Estimated by a model fitted to DFT

When a film of A15 Nb3Au (100) on tetragonal LaCuOS (102) is calculated with surrogate r²SCAN+rVV10 (remark: this method failed a lab check: work of separation), the work of separation (WoS) is 2.11 J m-2.

We ran surrogate r²SCAN+rVV10 on Fm-3m Rh(100) on Fd-3m Si(110) (remark: this method failed a lab check: work of separation) and found that its work of separation (WoS) is 5.38 J m-2.

When Fm-3m Al(111) on Pm-3m SrHg(100) is calculated with surrogate r²SCAN+rVV10, the work of separation (WoS) is 1.49 J m-2.

We ran surrogate r²SCAN+rVV10 on a film of hexagonal Ti (10-11) on orthorhombic InS (101) (remark: this method failed a lab check: work of separation) and found that its work of separation (WoS) is 3.53 J m-2.

When a film of β-YSF (0001) on hexagonal WS2 (0001) is calculated with surrogate r²SCAN+rVV10, the work of separation (WoS) is 0.23 J m-2.

We ran surrogate r²SCAN+rVV10 on a film of Td-TaIrTe4 (001) on orthorhombic Sr2In2O5 (100) (remark: this method failed a lab check: work of separation) and found that its work of separation (WoS) is 0.55 J m-2.

We ran surrogate r²SCAN+rVV10 on a film of orthorhombic Sb2Se3 (100) on β-PbF2 (110) and found that its work of separation (WoS) is 0.28 J m-2.

When a film of tetragonal Mn2Au (103) on tetragonal Ca4Sb2O (001) is calculated with surrogate r²SCAN+rVV10 (remark: this method failed a lab check: work of separation), the work of separation (WoS) is 1.03 J m-2.

When a film of tetragonal SnO2 (110) on cubic Ca3BiN (110) is calculated with surrogate r²SCAN+rVV10, the work of separation (WoS) is 1.78 J m-2.

When Pm-3m TbZn(100) on Fm-3m Co2MnAl(110) is calculated with surrogate r²SCAN+rVV10, the work of separation (WoS) is 3.32 J m-2.

When a film of orthorhombic TiSi (110) on bcc Nb (110) is calculated with surrogate r²SCAN+rVV10, the work of separation (WoS) is 3.6 J m-2.

When Pm-3m LaZn(111) on P63/mmc Os(10-10) is calculated with surrogate r²SCAN+rVV10, the work of separation (WoS) is 3.77 J m-2.

When a film of orthorhombic Ca2SiO4 (110) on hexagonal GaN (10-10) is calculated with surrogate r²SCAN+rVV10, the work of separation (WoS) is 1.05 J m-2.

We ran surrogate r²SCAN+rVV10 on a film of hexagonal YCu5 (11-21) on hexagonal Hf (0001) and found that its work of separation (WoS) is 3.57 J m-2.

We ran surrogate r²SCAN+rVV10 on P63/mmc Zr2InN(0001) on P63/mmc SrCuAs(10-10) (remark: this method failed a lab check: work of separation) and found that its work of separation (WoS) is 2 J m-2.

We ran surrogate r²SCAN+rVV10 on a Cd (0001) coating on SnO2 (101) (remark: this method failed a lab check: a work of adhesion's change between two substrates) and found that its interfacial cleavage energy is 1.15 J m-2.